Crystal, Space group, Method, ρ(300 K) [μΩ·cm]
HfZrSi2, R-3, ML-r2SCAN, 24
YGe2, "Cmmm, no. 65", ML-r2SCAN, 48
Mg2Co3GeAs6, "Fmmm, no. 69", ML-r2SCAN, 67
PdAsTe, "Immm, no. 71", ML-r2SCAN, 31
Ca6NiN4, C2/m, ML-r2SCAN, 69
Y4BiSe4, "I4/m, no. 87", ML-r2SCAN, 51
Ta2Tc3WCN3, "P3m1, no. 156", ML-r2SCAN, 26
Mo2Os2N, "P-6m2, no. 187", ML-PBEsol, 15